Output of a DFT surrogate for materials that may not exist.

Task: estimate the ML-r2SCAN result for tetragonal Li₂U₃CuAs₄ (space group I4₁/amd).
Answer: G-modulus 45 GPa

Task: estimate the ML-r²SCAN+rVV10 result for cubic RhZr₄Te₈ (space group Pm-3n).
Answer: formation energy per atom -0.9 eV atom⁻¹

Q: What does ML-r2SCAN give for cubic HfZrRuRh (space group F-43m)?
A: The plasma energy is 5.4 eV.

Task: estimate the ML-r²SCAN+rVV10 result for silicon(111) deposited on lanthanum oxychloride (001) (remark: this method failed a lab check).
Answer: interfacial work of separation 0.5 J/m^2

Q: What does ML-r2SCAN give for the silicon–zinc anti-site defect pair in tetragonal ZnSiAs₂ (zinc silicon arsenide) (space group I-42d) (charge: 0)?
A: The total energy change on exchanging the positions of two nearby atoms is 1.3 eV.

Task: estimate the ML-HSE06 result for Na3Sr2NpO6 (space group C2/m).
Answer: predicted electronic band gap 3.2 eV

Q: What does ML-r²SCAN+U and HSE06 give for orthorhombic SrLa₂Cr₂TiO₉ (space group Cmmm)?
A: The optical dielectric constant is 5.1.

Q: What does ML-r2SCAN give for orthorhombic HfZrO (space group Pmn2₁)?
A: The K0 is 175 GPa.

Task: estimate the ML-r2SCAN result for monoclinic Ti₂Mo₉Ir₁₂N (space group P2₁/m).
Answer: formation energy per atom -0.5 eV atom⁻¹

Q: What does ML-r2SCAN give for amorphous Fe₇₀Mo₅B₂₅ alloy (remark: a learned potential made the glass)?
A: The mass density (ρ) is 7.4 g cm⁻³.

Q: What does ML-HSE06 give for P2O5 (space group P1)?
A: The predicted electronic band gap is 7.3 eV.

Task: estimate the ML-r2SCAN result for a-Si₀.₆₅La₀.₃₅O₁.₃₉₆N₀.₂₈₆ (remark: a learned potential made the glass).
Answer: εs 12

Q: What does ML-HSE06 + SOC give for GaAs0.9375Sb0.0625/MgS0.8125Se0.125Te0.0625 on GaAs(001) (remark: this method failed a lab check)?
A: The hole barrier from GaAs₀.₉₃₇₅Sb₀.₀₆₂₅ into MgS₀.₈₁₂₅Se₀.₁₂₅Te₀.₀₆₂₅ is 1.8 eV.

Task: estimate the ML-r2SCAN result for the (121) face of triclinic Ca₁₆HfGe₁₅O₄₈ (space group P-1).
Answer: γ_surf 1.4 J/m^2

Task: estimate the ML-DD-RSH-CAM result for C replacing N (CN) in monoclinic Sr₃CaPu₂N₆ (space group C2/m) (remark: further charges may be stable).
Answer: transition level ε(+1/0) measured from the VBM 0.6 eV

Q: What does ML-HSE06 give for orthorhombic KClTiO₃ (space group Cmcm)?
A: The formation energy per atom is -2.2 eV atom⁻¹.

Task: estimate the ML-r2SCAN result for CdAu2O4 (space group Fd-3m).
Answer: r2SCAN-BTE orientationally averaged lattice thermal conductivity at 300 K in the isotopically pure limit 13 W/m-K

Q: What does ML-r2SCAN give for rhombohedral CuIn₃Ta₃WO₁₂ (space group R-3m)?
A: The predicted electronic band gap is 0.0 eV.

Task: estimate the ML-r2SCAN result for tetragonal La₂RuPdZn (space group P4/nmm).
Answer: formation energy per atom -0.5 eV atom⁻¹

Task: estimate the ML-r2SCAN result for cubic Ni₃CuC (space group Pm-3m).
Answer: G-modulus 68 GPa

Q: What does ML-r2SCAN give for Mo₃Pd in contact with amorphous silica (remark: a learned potential made the glass)?
A: The unrelaxed interfacial separation energy per unit area is 1.0 J/m^2.

Task: estimate the ML-HSE06 result for Rb3NaTh2Se6 (space group C2/m).
Answer: predicted electronic band gap 3.3 eV

Q: What does ML-r2SCAN give for Cl in Co at 400 K?
A: The grain-boundary segregation free energy ΔG_seg is -1.3 eV.

Task: estimate the ML-r2SCAN result for the (151) face of orthorhombic Os₂Ni (space group Cmcm).
Answer: WF 5.2 eV

Task: estimate the ML-r²SCAN+rVV10 result for YCuS₂(100) deposited on bismuth phosphate (10-10) (remark: this method failed a lab check).
Answer: interfacial work of separation 0.8 J/m^2

Q: What does ML-r2SCAN give for monoclinic Li₂TcO₃ (space group C2/c)?
A: The formation energy per atom is -2.0 eV atom⁻¹.

Task: estimate the ML-r²SCAN+rVV10 result for Ba₂NF(10-14) deposited on cesium lead chloride (100) (remark: this method failed a lab check).
Answer: interfacial work of separation 1.0 J/m^2

Q: What does ML-r²SCAN+D4 give for HgSnS3 (space group C2221)?
A: The predicted electronic band gap is 1.3 eV.

Q: What does ML-r²SCAN+rVV10 with HSE06 band edges give for the trigonal praseodymium(III) oxide (0001)/boron arsenide (110) heterojunction (remark: 4f levels left out)?
A: The hole barrier from Pr₂O₃ into BAs is -3.0 eV.

Task: estimate the ML-r2SCAN result for a-(Al₂O₃)₀.₅₆₅(CaO)₀.₂₆₁(La₂O₃)₀.₁₂₂(Ta₂O₅)₀.₀₅₂ (remark: a learned potential made the glass).
Answer: εs 12

Q: What does ML-r²SCAN+rVV10 give for the 1L MoSi₂N₄/niobium carbide (100) interface?
A: The unrelaxed separation energy per unit area is 0.5 J/m^2.

Task: estimate the ML-HSE06 result for cubic Na₆O(SeO₄)₂ (space group Fm-3m).
Answer: predicted electronic band gap 3.3 eV